Estimated by a model fitted to DFT

{"compound": "sphalerite (zinc sulfide)", "system": "Be-Re pair (Be_Zn–Re_Zn)", "method": "ML-estimated DFT-HSE06", "binding energy of the complex (n-type limit, E_F = E_c, positive means attraction) [eV]": 0.1}
{"compound": "HfO2", "space_group": "Pca21", "system": "Sr on Hf's site next to interstitial Cr", "method": "ML-estimated DFT-HSE06", "binding energy of the complex ((Sr_Hf-Cr_i)⁰ formed from Sr_Hf⁻² + Cr_i⁺², positive means attraction) [eV]": 1.2}
{"compound": "IGZO", "space_group": "#10", "system": "Hf-Hf pair (Hf_Ga–Hf_Ga), ordered alloy phase", "method": "ML-predicted DFT-HSE06", "binding energy of the complex (neutral pair from neutral constituents, positive means attraction) [eV]": -0.07}
{"compound": "h-BN", "space_group": "P63/mmc", "system": "Al on B's site next to interstitial K", "method": "surrogate DFT-HSE06", "binding energy of the complex ((Al_B-K_i)⁻¹ formed from Al_B⁻² + K_i⁺¹, positive means attraction) [eV]": 3.38}
{"compound": "wurtzite zinc oxide", "space_group": "#186", "system": "Ge-S pair (Ge_Zn–S_O)", "method": "estimated DFT-HSE06", "remark": "shallow levels aren't counted", "transition level ε(+2/+1) measured from the VBM [eV]": 2.24}
{"compound": "Cu2O", "space_group": "Pn-3m", "system": "Zn migration by the interstitial mechanism, cuprite, charge 0", "method": "ML-predicted DFT-r2SCAN", "migration barrier [eV]": 0.4}
{"compound": "rutile germanium dioxide", "space_group": "#136", "system": "Si-Ti pair (Si_Ge–Ti_Ge)", "method": "ML-DFT-HSE06", "binding energy of the complex (p-type limit, E_F = E_v, positive means attraction) [eV]": 0.03}
{"compound": "diamond (carbon)", "system": "Si-Te pair (Si_C–Te_C)", "method": "ML-estimated DFT-HSE06", "binding energy of the complex ((Si_C-Te_C)⁺¹ formed from Si_C⁰ + Te_C⁺¹, positive means attraction) [eV]": -1.08}